All results below come from a machine-learned surrogate that estimates what the named method would give; none is a calculation or measurement. Some random noise has been added.

In ML-r2SCAN, the work of separation (relaxed separated slabs minus the joined interface, per unit area, with the impurity on its preferred side) associated with Pt(111) on B-ended aluminium diboride-type TiB2(0001) with C at a coverage of 0.56 ML trapped beneath the film (remark: not checked against measurements) is 2.11 J/m2.
When the Sb(0001)/Ta-ended Ta2N(0001) (ε-Fe2N structure) stack with Mn at 6.2 atoms per nm² between the layers (remark: this method has passed no lab check, and failed one on pairs that react) is treated with ML-r2SCAN+rVV10, the relaxed adhesion energy (work per area to split the interface, minimized over which surface keeps the impurity) is 3.1 J/m2.
We consider Sn on a host lattice site at the interface of amorphous Ga2O3 on Ge(001) (remark: an idealized interface; a learned potential made the glass), for which the ML-r2SCAN segregation energy (final minus initial energy as the dopant leaves the semiconductor interior for the best interface site) is -0.36 eV.
System: Mg substituting for Ge located at the Ge(111)/ZrGe2 boundary (remark: an idealized interface); functional: ML-r2SCAN; interfacial dopant segregation energy: -1.9 eV.
With the ML-r2SCAN+rVV10 functional, the relaxed film-substrate work of separation for an overlayer of Bi(0001) on La2O3(0001) (A-type sesquioxide structure) with 13.3 F atoms per square nanometre at the buried interface (remark: this method failed a lab check: a work of adhesion's change between two substrates) works out to about 1.42 J/m².
Estimated energy of segregation (dopant at the optimal interface site minus dopant in the semiconductor) for Ru at an interstitial site at the interface between Nb (bcc) and Si(001) (remark: an idealized interface) (ML-r2SCAN): -2.76 eV.
